These calculated values have been blurred a little, so none is exact

zinc-blende GaAs, B–vacancy defect pair (B_Ga–V_Ga) by approximate HSE06 (remark: B_Ga–v_Ga can rearrange into a lower defect; v_Ga can rearrange into a lower defect) -> E_b (energy cost of separating the pair) for B_Ga^{0} + V_Ga^{0} → (B_Ga–V_Ga)^{0} 0.19 eV
β-Si3N4 [P63/m], Ge on Si's site next to a vacancy of N by approximate HSE06 -> E_b (energy cost of separating the pair) for Ge_Si^{0} + V_N^{-} → (Ge_Si–V_N)^{-} 0.98 eV
zinc-blende InP, Sn–vacancy defect pair (Sn_In–V_In) by approximate HSE06 (remark: Sn_In–v_In(+1) can rearrange into a lower defect; Sn_In–v_In can rearrange into a lower defect; v_In(0) can rearrange into a lower defect; the host may rearrange around v_In(0); v_In can rearrange into a lower defect) -> E_b (energy cost of separating the pair) for Sn_In^{+} + V_In^{0} → (Sn_In–V_In)^{+} -0.13 eV
zinc-blende SiGe, Sb–vacancy defect pair (Sb_Si–V_Si), an ordered alloy by approximate HSE06 (remark: Sb_Si–v_Si(0) can rearrange into a lower defect; Sb_Si–v_Si can rearrange into a lower defect) -> E_b (energy cost of separating the pair) for Sb_Si^{+} + V_Si^{-} → (Sb_Si–V_Si)^{0} 0.45 eV